# Approximate values from a learned model for known or invented materials (not first-principles results)

[ML-r2SCAN+rVV10 with HSE06 band edges] trigonal W7MoSe8S8 in P-3, H interstitial (remark: further charges may be stable): transition level above valence band (+1/0) = 1.04 eV
[ML-r2SCAN+rVV10] glassy SiSnOx (Si:Sn = 70:30) (remark: a learned potential made the glass): density = 3.33 g/cm³
[ML-r2SCAN] orthorhombic Be4V2H12Ru3 in Pnnm, T = 300 K: isotopically pure lattice thermal conductivity = 6.5 W/(m K)
[ML-RPBE] hexagonal AcNd7Zn7Ge8 (actinium neodymium zinc germanide) in P6/mmm, (30-31) surface: adsorption energy of S by RPBE = -2.40 eV
[ML-r2SCAN+rVV10] cubic potassium zinc fluoride (100)/cubic NbIr3(100) (remark: this method failed a lab check): work of separation = 2.12 J/m²
[ML-r2SCAN] amorphous SiO2/HfO2 with an oxide layer of 75% Dy and 25% Ag (remark: a learned potential made the glass; this method failed a lab check; the HfO2 is largely crystalline): threshold shift = -0.685 V
[ML-r2SCAN+rVV10] BaCa4Se5 in P21/m (remark: without LO-TO splitting): highest zone-center phonon frequency = 241 cm⁻¹
[ML-r2SCAN+rVV10] glassy Hf0.78B0.22Ox (remark: a learned potential made the glass): Young's modulus = 134 GPa
[ML-r2SCAN with HSE06 band edges] germanium(001) contacted by RuGa (remark: this method failed a lab check): electron barrier = 0.65 eV
[ML-r2SCAN+rVV10] SrSc4S6 in Cmcm, neutral Sr vacancy, Sr-rich: formation energy = 3.00 eV
[ML-r2SCAN] tetragonal Y18Ge3P7Se11 in P4/mmm: formation energy = -1.95 eV per atom
[ML-r2SCAN+rVV10] ScSnSbS5 in C2/m, neutral S vacancy, S-rich: formation energy = 1.23 eV
[ML-r2SCAN+rVV10] ZrSnSi2Se6 in C2, at 300 K: isotopically pure lattice thermal conductivity = 1.40 W/(m K)
[ML-r2SCAN] a-Fe0.49P0.24Co0.23Ta0.04 (remark: a learned potential made the glass): formation energy = -0.17 eV/atom
[ML-r2SCAN+U] orthorhombic Na2TlInF8 (sodium thallium indium fluoride) in Cmmm: hole mass = 6.2 m_e
[ML-r2SCAN] Gd2ScAs3 in P-3m1, (10-12) surface: work function = 4.08 eV
[ML-r2SCAN+U] Li2Mn2Si2O7 in Ama2: hole mass = 15.1 m_e
[ML-HSE06] cubic Cs2PdF6 (cesium palladium fluoride) in Fm-3m, Zn-for-F substitution (remark: further charges may be stable): transition level above valence band (0/-1) = 4.45 eV
[ML-HSE06+SOC] GaAs1−xSbx (x = 0.5)/InAs1−xPx (x = 0.625) heterojunction on In0.1875Al0.8125As(110) (remark: this method failed a lab check): hole barrier from the first layer into the second = 0.56 eV
[ML-TASK] rhombohedral CsSeF6 in R-3m: predicted band gap = 1.18 eV
[ML-HSE06+SOC] Al0.25Ga0.75As0.5625P0.1875Sb0.25/aluminum phosphide heterojunction on Ge(001) (remark: this method failed a lab check): hole barrier from the first layer into the second = 1.06 eV
[ML-r2SCAN+rVV10] hexagonal La5SbCCl18 in P-62m: shear modulus = 14.5 GPa
[ML-r2SCAN with HSE06 band edges] triclinic Sm2Si2O7 in P-1, O vacancy (remark: further charges may be stable; 4f levels left out): transition level above valence band (0/-1) = 6.16 eV
[ML-r2SCAN with HSE06's shift] amorphous Sc63Ni37 oxide (remark: a learned potential made the glass; this method failed a lab check): predicted Tauc gap = 4.63 eV